## bilayer CuTl2S4
ML-r2SCAN+rVV10 results
remark: this method failed a lab check
reversible work of separation per unit interface area: 0.386 J/m^2

## Mn3O4Zn (P-43m), point defect O_i
ML-r2SCAN with HSE06 band edges results
remark: further charges may be stable
(0/-) level relative to the valence band maximum: 1.54 eV

## amorphous SiTaON (24.1 at.% Si, 9.4 at.% Ta, 55.8 at.% O and 10.6 at.% N)
ML-DFT-r2SCAN results
remark: a learned potential made the glass
ΔE_f: -2.55 eV atom⁻¹

## Hf5Si3 on Si(001), with segregated Se
ML-DFT-r2SCAN results
interfacial energy: 0.80 J/m^2

## Fe4N12NiP12S2Se3 (001) (C2/m)
ML-DFT-r2SCAN results
IP: 5.23 eV

## ZnBAlAs2S (P3m1)
ML-DFT-r2SCAN results
formation energy per atom: -0.46 eV atom⁻¹

## CaN2Sn (Pna2_1), point defect H_i
ML-DFT-HSE06 results
remark: further charges may be stable
(+/0) level relative to the valence band maximum: 2.35 eV

## Br8GaTl5 (Cmmm)
ML-DFT-HSE06 results
predicted E_g: 3.09 eV

## As3Ga4Sb (P-43m)
ML-r2SCAN+rVV10 results
hole effective mass: 0.33 mₑ

## orthorhombic Ca3AsN (100) on a tetragonal Si3Ge (112) [diamond structure (110)] substrate
ML-r2SCAN+rVV10 with HSE06 band edges results
valence band offset E_v(Ca3AsN) − E_v(Si3Ge): -0.23 eV

## stack of two NiS monolayers
ML-r2SCAN+rVV10 results
remark: this method failed a lab check
reversible work of separation per unit interface area: 0.454 J/m^2

## cubic ScAl3 (110)/Th3P4-type Th3As4 (100)
ML-r2SCAN+rVV10 results
remark: this method failed a lab check
work of separation (WoS): 1.82 J/m^2